A machine-learned model estimated all of the following values to approximate the stated functional; they are not calculations or measurements. Some random noise has been added.

For a single Mn interstitial adjacent to Na occupying one Si site in silicon, estimated HSE06 gives the neutral-pair binding energy (positive when the pair is more stable than its separate neutral parts) as about 2.56 eV.
For a single Si atom replacing Ge at the CaGe (CrB type)/Ge(110) interface (remark: an idealized interface), the best-site segregation energy (interface minus semiconductor interior) expected from estimated r2SCAN is 0.5 eV.
With estimated HSE06, the binding energy (separated minus paired, all defects neutral) for one Ni atom in an interstitial position directly beside one Ru atom in place of a host Si atom in SiGe, ordered as zinc blende (the real alloy is random) is about 1.24 eV.
Our estimated HSE06 estimate of the defect binding energy (pair and separate parts all uncharged, positive means bound) for a complex of Ag at a site normally held by W and a vacant S site at nearest-neighbour separation in monolayer WS2 is 1.7 eV.
Note that the estimated r2SCAN segregation energy for substitutional Se at the interface between Sn and Ge(111) (remark: an idealized interface) is -2.2 eV.
Method: estimated r2SCAN; property: dopant segregation energy (best interface site relative to the semiconductor interior, negative if the interface is preferred); structure: Be substituting for Si located at the Si(001)/Os boundary (remark: an idealized interface); value: about -2.1 eV.
Here the work of adhesion (energy per area to part the interface into relaxed surfaces, leaving the impurity where the energy is lower) for an interface holding 8.0e14 atoms/cm² of B between Cr(110) and HfO2(101) (tetragonal zirconia structure) (remark: not checked against measurements) is given by estimated r2SCAN as 1.1 J/m2.
With exchange and correlation described by estimated r2SCAN, the relaxed adhesion energy (work per area to split the interface, minimized over which surface keeps the impurity) for the Ca(111)/Al-ended Ti2AlC(0001) (211 MAX structure) interface after the addition of 11.4 atoms of C per square nanometre (remark: not checked against measurements) is 0.8 J/m2.
For a pair of adjacent defects in zinc-blende CdTe comprising N at a site normally held by Te and an extra B atom between lattice sites, the association energy (energy released on pairing, with all species neutral) expected from estimated HSE06 is about 4.5 eV.
Turning to SiGe (F-43m) containing substitutional Li on the Ge site and the Cd_Ge substitutional defect as nearest neighbours (remark: all defects neutral), the estimated HSE06 binding energy amounts to about 1.9 eV.
The predicted binding energy (separated minus paired, all defects neutral) for a single Ru interstitial immediately neighbouring an interstitial Hf atom in SnO2 (P42/mnm), using estimated HSE06, is -0.3 eV.
As for germanium with substitutional S sitting right next to Pt at a site normally held by Ge, the pair binding strength (energy by which the neutral pair lies below its separate neutral constituents) with estimated HSE06 comes out at 1.92 eV.
In this work, the neutral complex binding energy for the nearest-neighbour configuration of a single Nb interstitial and one H atom in place of a host Sb atom in GaSb (F-43m) at the estimated HSE06 level is about 2.45 eV.
Q: What is the estimated HSE06 complex binding energy (sum of the two neutral formation energies minus that of the neutral pair) for the N_S substitutional defect paired with Se substituting for S at nearest-neighbour distance in WS2 (P63/mmc)? A: 0.64 eV.
Checked the estimated r2SCAN relaxed work of adhesion for Sn(100) bonded to rock salt-type VN(001) with F at a coverage of 0.38 ML in between (remark: not checked against measurements) and got about 0.4 J/m².
The predicted total vacancy-dopant binding energy for a vacancy decorated with three Mg and one Be on adjacent substitutional sites in Ge (remark: all defects neutral), using estimated HSE06, is 3.5 eV.
